crystal & functional & result \\
\hline
Pd (001)/baryte-type BaSO₄ (001) & ML-r2SCAN+rVV10 with HSE06 band edges & electron barrier 4.56 eV \\
VH₂ contact on InP (001) & ML-r2SCAN & interface energy 0.91 J/m² \\